Estimated by a model fitted to DFT

According to ML-predicted hybrid DFT (HSE06), the N-Se pair (N_i–Se_Si) in beta-SiC (remark: shallow levels aren't counted) has an E(1+/2+) - E_VBM of 0.28 eV.

At the ML-predicted hybrid DFT (HSE06) level, the vacancy-Mn pair (Va_Si–Mn_Si) in hafnon (HfSiO4) (remark: shallow levels aren't counted) shows an E(3-/1-) - E_VBM of 3.09 eV.

According to surrogate hybrid DFT (HSE06), the In-Al pair (In_C–Al_C) in diamond (C) (remark: shallow levels aren't counted) has an E(1+/2+) - E_VBM of 0.31 eV.

At the surrogate hybrid DFT (HSE06) level, the C-Hf pair (C_i–Hf_B) in c-BN (remark: shallow levels aren't counted) shows an E(0/1+) - E_VBM of 3.01 eV.

According to estimated hybrid DFT (HSE06), the vacancy-Se pair (Va_Ga–Se_N) in hexagonal GaN (remark: shallow levels aren't counted) has an E(0/1+) - E_VBM of 0.98 eV.

According to surrogate hybrid DFT (HSE06), C on Ti's site next to La on Ti's site in rutile TiO2 (P42/mnm) (remark: shallow levels aren't counted) has an E(0/1+) - E_VBM of 0.57 eV.

At the ML-estimated hybrid DFT (HSE06) level, the P-Ag pair (P_Hf–Ag_Hf) in monoclinic HfO2 (remark: shallow levels aren't counted) shows an E(1-/0) - E_VBM of 1.59 eV.

According to surrogate hybrid DFT (HSE06), the Si-Li pair (Si_i–Li_i) in diamond cubic Si (remark: shallow levels aren't counted) has an E(0/1+) - E_VBM of 0.6 eV.